Properties predicted by machine learning for real and hypothetical materials (not calculations)

HfSc2Nb6C2N4 [P4/mmm] by ML-r2SCAN -> mass density 7.79 g cm⁻³
Ba5B4O10F2 [C2/c] by ML-r2SCAN -> mass density 4.81 g cm⁻³